Approximate values from a learned model for materials that may not exist

Al3LuC3 (R3m, No. 160), carbon vacancy by ML-r2SCAN with HSE06 band edges (remark: further charges may be stable) -> (0/+) level relative to the valence band maximum 0.93 eV